Estimates, from a fitted model

Columns: ML-estimated C12 [GPa]; ML-estimated hardness [GPa]; ML-estimated shear modulus [GPa]; ML-estimated average atomic volume [Å³]; ML-estimated enthalpy of formation [eV/atom]
CaZn | 26.6 1.2 17.6 26.4 -0.24
Nb0.2Mo0.8 | 156 3.4 111 15.94 -0.07
Ir3AuF15 | 25.1 3.3 12.6 13.94 -1.5
SrFe2Sb2 | 34.6 2.6 24.5 22.6 -0.42
LiFe(CO3)2 | 60 4.5 45.7 9.46 -1.7
CsKCl2 | 7.9 0.15 8.5 34.9 -2.3
C0.9009O0.0091Ti | 112 30 194 10.65 -1.0
Cu0.98Au0.02 | 123 2.3 48.6 11.88 -0.01
Ir0.84Ru0.06Fe0.003Os0.097 | 239 2.8 212 14.14 0.01
Sm2Nb4O13 | 67 6.4 64 12.76 -3.2
Er0.76Tb0.24 | 28.2 0.59 26.4 30.7 -0.09
Ca3As6B8O6 | 48.8 9 35.9 15.41 -1.4
SCl6 | 4.08 0.58 4.12 26.9 -0.29
Zr0.6Tm0.4 | 49.1 1.6 32.1 25.6 -0.10
F2 (P63/mmc, hexagonal) | 3.57 0.53 3.49 15.11 -0.22
YbVS4 | 24.3 3.1 22.0 21.2 -1.3
LiCdH3 | 22.4 1.6 23.9 10.27 -0.11
Mn2Si | 110 11 96 11.91 -0.33
Zr3Si4Ge | 81 9 96 17.01 -0.77
MnCrNi | 90 3.6 72 12.48 -0.12
Ho2Te | 41.7 2.1 31.5 27.8 -1.1
BaBrCl | 19.2 0.49 14.7 31.3 -2.8
PAgIn5 | 36.5 1.5 17.5 24.3 -0.11
Hf0.85Y0.15O1.909 | 129 14 94 11.83 -3.8